Machine-learning estimates, not calculations

α-Al2O3, Re replacing an Al atom beside a K_Al substitution by ML-HSE06 (remark: shallow levels aren't counted) -> E(+1/0) − E_VBM 2.02 eV